Learned estimates of DFT results (not calculations).

| Compound | Symmetry | Case | Functional | Remark | Result |
|---|---|---|---|---|---|
| Mg₃Ga₂O₆ | I4/mmm, No. 139 | Mg vacancy (V_Mg) diffusion, ion charge: 2, path: the easiest | ML-HSE06 on a learned potential's paths | - | migration barrier 0.66 eV |
| Cu₅Au₃Ge₃ | Cm, No. 8 | - | ML-r2SCAN | - | plasma frequency 5.16 eV |
| AlSi₃N₅ | Cmc2₁, No. 36 | (110) facet, from the bulk band edges | ML-HSE06 | - | ionization potential 6.79 eV |
| La₀.₅Bi₀.₅Al₀.₂₅Sc₀.₇₅O₃–KNbO₃ heterointerface, (001) orientation, at the in-plane lattice constant of KNbO₃ | - | - | an ML model of a dielectric-dependent hybrid+SOC | this method failed a lab check | electron barrier from the first layer into the second -1.63 eV |
| La6RhZn | P-421m | - | ML-r²SCAN+rVV10 | - | predicted band gap 0.00 eV |
| ZrNi3 on diamond(001) | - | - | ML-r²SCAN with HSE06 band edges | this method failed a lab check | electron barrier 4.30 eV |
| amorphous Sb–Te–Se (34 at.% Sb, 41 at.% Te and 25 at.% Se) | - | - | ML-r2SCAN | a learned potential made the glass | static dielectric constant 40.9 |
| amorphous Ge50S17B25Sn8 | - | - | ML-r²SCAN+rVV10 | a learned potential made the glass | Young's modulus 77 GPa |
| amorphous Ge–Sb–Te (24 at.% Ge, 11 at.% Sb and 65 at.% Te) | - | - | an ML model of a learned potential | - | density 5.61 g/cm³ |
| LiSrLa3TiO8 | Amm2 | - | ML-HSE06 | - | predicted band gap 4.30 eV |
| Pd(111) (Fm-3m)/SrTiO₃(110) (Pm-3m), coincidence cell 3 | - | - | ML-r²SCAN+rVV10 | this method failed a lab check | work of separation 1.22 J/m² |
| MgGe₂B₁₂ | C2/m, No. 12 | - | ML-r²SCAN+rVV10 | - | shear modulus 140 GPa |